# Surrogate-model predictions

With ML-r2SCAN, we obtain for a (010)-oriented orthorhombic AgHg2FeS4 surface in Pmn21 (from the bulk band edges) an ionization potential (IP) of 5.91 eV.
Calculations on a (210)-oriented monoclinic RbSbN2O7 surface in P2/c (from the bulk band edges) with ML-r2SCAN+U yield an ionization potential (IP) of 7.12 eV.
Calculations on the (100) surface of AgPuH2Cl8 in P-1 (from the bulk band edges) with ML-HSE06 yield an ionization potential (IP) of 7.96 eV.
Calculations on a (010)-oriented orthorhombic Cd3OS2 surface in Fdd2 (from the bulk band edges) with ML-HSE06 yield an ionization potential (IP) of 6.76 eV.
Calculations on a (001)-oriented tetragonal Ba2MnTaO6 surface in I4/mmm (from the bulk band edges) with ML-r2SCAN+U yield an ionization potential (IP) of 3.43 eV.
With ML-r2SCAN+rVV10, we obtain for a (001)-oriented orthorhombic Gd2Te3 surface in Pnma (from the bulk band edges) an ionization potential (IP) of 4.78 eV.
Calculations on the (001) surface of Sn(SCN)F in Pnma (from the bulk band edges) with ML-HSE06 yield an ionization potential (IP) of 6.22 eV.
With ML-r2SCAN, we obtain for a (11-2)-oriented monoclinic Ca3Ga2P4 surface in C2/c (from the bulk band edges) an ionization potential (IP) of 3.94 eV.
With ML-HSE06, we obtain for the (10-12) surface of Ra2B4Sb2Pb3O16 in P31c (from the bulk band edges) an ionization potential (IP) of 6.77 eV.
With ML-HSE06, we obtain for a (011)-oriented triclinic C26H31NO3 surface in P1 (from the bulk band edges) an ionization potential (IP) of 5.78 eV.
Calculations on a (0001)-oriented rhombohedral RbTbSe2 surface in R-3m (from the bulk band edges) with ML-r2SCAN+rVV10 (remark: 4f levels left out) yield an ionization potential (IP) of 1.81 eV.
With ML-r2SCAN, we obtain for a (110)-oriented cubic YN surface in Fm-3m (from the bulk band edges) an ionization potential (IP) of 3.33 eV.